Estimated by a model fitted to DFT

Q: What does surrogate HSE06 hybrid DFT give for the Sc_Hf–Si_Hf pair in monoclinic hafnium oxide (space group P2₁/c, No. 14) (remark: shallow levels aren't counted)?
A: The (-1/-2) thermodynamic transition level above the valence band edge is 4.89 eV.

Task: estimate the estimated HSE06 hybrid DFT result for the V_Al–Cuᵢ pair in sapphire (alumina) (remark: shallow levels aren't counted).
Answer: (-1/-2) thermodynamic transition level above the valence band edge 4.08 eV

Task: estimate the surrogate HSE06 hybrid DFT result for Bi on Si's site next to Sc on Si's site in 4H-SiC (space group P63mc) (remark: shallow levels aren't counted).
Answer: (0/-2) thermodynamic transition level above the valence band edge 2.77 eV